Estimated by a model fitted to DFT

ML-estimated r2SCAN+rVV10 gives a film of hexagonal YCu5(10-10) on CrSi2-type tantalum digermanide (10-11) a work of separation of 2.7 J/m².
ML-estimated r2SCAN+rVV10 gives Cu3Au(111) on CaTiO3(100) (orthorhombic perovskite structure) (remark: this method failed a lab check: a work of adhesion's change between two substrates) a work of separation of 0.8 J/m².
ML-estimated r2SCAN+rVV10 gives a film of cubic strontium oxide (100) on spinel magnesium scandium sulfide (110) a work of separation of 0.8 J/m².
ML-estimated r2SCAN+rVV10 gives a film of cubic lanthanum dihydride (110) on tetragonal strontium tungstate (001) (remark: this method failed a lab check: work of separation) a work of separation of 1 J/m².
ML-estimated r2SCAN+rVV10 gives Pm-3m YZn(100) on Pnma CaTiO3(010) (remark: this method failed a lab check: work of separation) a work of separation of 2.6 J/m².
ML-estimated r2SCAN+rVV10 predicts that a film of orthorhombic nickel germanide (101) on orthorhombic perovskite gadolinium orthogallate (100) (remark: this method failed a lab check: work of separation) has a work of separation of 1.5 J/m².
ML-estimated r2SCAN+rVV10 predicts that a film of trigonal barium zincate (01-12) on layered hexagonal MgMoN2(10-12) has a work of separation of 1.6 J/m².
ML-estimated r2SCAN+rVV10 gives a film of cubic FeNi3(100) on tetragonal titanium aluminide (110) a work of separation of 4.9 J/m².
ML-estimated r2SCAN+rVV10 gives a film of tetragonal barium titanate (100) on cubic SiGe(110) a work of separation of 1.1 J/m².
ML-estimated r2SCAN+rVV10 gives Ta(110) on PtSi(210) (MnP structure) (remark: this method has passed no lab check, and failed one on pairs that react) a work of separation of 3.8 J/m².
ML-estimated r2SCAN+rVV10 predicts that Fm-3m PbSe(100) on R-3m Ca2AsI(10-14) has a work of separation of 1 J/m².
ML-estimated r2SCAN+rVV10 gives a film of cubic potassium bromide (110) on rhombohedral RbLaO2(10-14) a work of separation of 0.3 J/m².